Within ML-r²SCAN, orthorhombic intermetallic Ca₂Pd₃ in #71 is found to have a cohesive energy Ec of 4.00 eV atom⁻¹.
Within ML-r²SCAN, Y2Ge3N4 in P-421m is found to have a cohesive energy Ec of 5.13 eV atom⁻¹.
Mn5Al7 in Amm2 was studied in ML-r²SCAN, where its cohesive energy Ec equals 3.63 eV atom⁻¹.
AlIn2Pd4PtRhAu7 in Pmm2 was studied in ML-r2SCAN+rVV10, where its cohesive energy Ec equals 4.35 eV atom⁻¹.
Within ML-r²SCAN, hexagonal BaRuGe (barium ruthenium germanide) in #187 is found to have a cohesive energy Ec of 4.38 eV atom⁻¹.
Within ML-r2SCAN+rVV10, triclinic C₄H₆CdN₈S₂ in #2 is found to have a cohesive energy Ec of 4.32 eV atom⁻¹.
Within ML-r²SCAN, monoclinic La₂Pd₃Si₂ (lanthanum palladium silicide) in #12 is found to have a cohesive energy Ec of 5.09 eV atom⁻¹.
triclinic Ca₂MoN₃ (calcium molybdenum nitride) in #2 was studied in ML-r²SCAN, where its cohesive energy Ec equals 5.10 eV atom⁻¹.
tetragonal Ac₂Cu₂O₅ (actinium copper oxide) in #84 was studied in ML-r²SCAN, where its cohesive energy Ec equals 5.61 eV atom⁻¹.
Within ML-r²SCAN, Mn7Si7Ge2Te2 in C2/m is found to have a cohesive energy Ec of 3.93 eV atom⁻¹.
Within ML-r²SCAN, monoclinic ordered K₁.₅Li₀.₅UTe₃ in #12 is found to have a cohesive energy Ec of 3.64 eV atom⁻¹.
Within ML-r2SCAN+rVV10, monoclinic Bi₃O₄Cl in #13 is found to have a cohesive energy Ec of 3.88 eV atom⁻¹.
orthorhombic Pd₅Te₃ (palladium telluride) in #63 was studied in ML-r2SCAN+rVV10, where its cohesive energy Ec equals 4.04 eV atom⁻¹.
hexagonal Au₅Sb₄ (gold antimonide) in #193 was studied in ML-r²SCAN, where its cohesive energy Ec equals 3.00 eV atom⁻¹.
Within ML-r2SCAN+rVV10, orthorhombic IrB₃₁N₃₂ in #44 is found to have a cohesive energy Ec of 6.89 eV atom⁻¹.
Within ML-r2SCAN+rVV10, BiCuO in Pnma is found to have a cohesive energy Ec of 3.75 eV atom⁻¹.
SbTe17Ru2Rh21 in P4/mmm was studied in ML-r²SCAN, where its cohesive energy Ec equals 4.38 eV atom⁻¹.
tetragonal intermetallic Hf₆Ga₂₄Pd₅ in #123 was studied in ML-r²SCAN, where its cohesive energy Ec equals 4.03 eV atom⁻¹.
triclinic ZnPS₄ in #2 was studied in ML-r2SCAN+rVV10, where its cohesive energy Ec equals 3.32 eV atom⁻¹.
Within ML-r²SCAN, monoclinic Mn₂Nb₃Ge₄ (manganese niobium germanide) in #14 is found to have a cohesive energy Ec of 4.95 eV atom⁻¹.
Within ML-r2SCAN+rVV10, monoclinic C₁₂H₁₈Al₂Br₆Te₂ in #15 is found to have a cohesive energy Ec of 4.18 eV atom⁻¹.
trigonal BaMgCu₂Ge₂ (barium magnesium copper germanide) in #164 was studied in ML-r²SCAN, where its cohesive energy Ec equals 3.56 eV atom⁻¹.
Within ML-r²SCAN, cubic Nb₆InSb (niobium indium antimonide) in #200 is found to have a cohesive energy Ec of 5.64 eV atom⁻¹.
Within ML-r2SCAN+rVV10, orthorhombic C₆H₂₂Bi₂O₆Ta₂ in #65 is found to have a cohesive energy Ec of 4.16 eV atom⁻¹.